compound; symmetry; functional; static dielectric constant ε0
monoclinic Zr2Cu2O5; P2_1/c, no. 14; ML-r2SCAN and HSE06; 18.3
monoclinic NH4BAsO4F; Cc, no. 9; ML-r2SCAN; 5.48
cubic TaRb3S4; I-43m, no. 217; ML-r2SCAN and r2SCAN+rVV10; 6.53
cubic BeHgS2; F-43m, no. 216; ML-r2SCAN; 15.2